## monoclinic PbH(OH) (P2₁/m)
ML-DFT-r2SCAN results
shear modulus: 10 GPa

## trigonal Sb₄As₂S₃ (P3̄m1)
ML-r2SCAN+rVV10 results
shear modulus: 26 GPa

## PdBi2 (P4/mmm)
ML-r2SCAN+rVV10 results
shear modulus: 18 GPa

## tetragonal scandium digermanate (P4₁2₁2)
ML-DFT-r2SCAN results
shear modulus: 72 GPa

## tetragonal MgTa₄Zn₆AgIr₄ (I4̄2d)
ML-DFT-r2SCAN results
shear modulus: 63 GPa

## tetragonal molybdenum tetrafluoride oxide (I4)
ML-r2SCAN+rVV10 results
shear modulus: 13 GPa

## triclinic MgTa₂B₆ (P1)
ML-DFT-PBEsol results
shear modulus: 213 GPa

## hexagonal LaScGa₄ (P6/mmm)
ML-DFT-r2SCAN results
shear modulus: 55 GPa

## tetragonal Mn₂Ga₃ (I4/mmm)
ML-DFT-r2SCAN results
shear modulus: 50 GPa

## rhombohedral TiMo₂C₃ (R32)
ML-DFT-r2SCAN results
shear modulus: 226 GPa

## CeZnTl (P63/mmc)
ML-DFT-r2SCAN results
shear modulus: 42 GPa

## monoclinic Sc₇O₂N₅ (C2/m)
ML-DFT-PBEsol results
shear modulus: 159 GPa